Machine-learning estimates, not calculations

We ran ML-estimated r²SCAN+rVV10 on P4/mmm FePd(001) on Im-3m Fe(100) and found that its interface separation energy is 5.3 J/m^2.

When rhombohedral MoS2(0001)/GaSe(0001) (P63/mmc) is calculated with ML-estimated r²SCAN+rVV10, the interface separation energy is 0.27 J/m^2.

We ran ML-estimated r²SCAN+rVV10 on 4H SiC(11-20)/CaMoO4(001) and found that its interface separation energy is 2.31 J/m^2.

When Fm-3m TaN(100) on Fm-3m ZrC(100) is calculated with ML-estimated r²SCAN+rVV10, the interface separation energy is 1.96 J/m^2.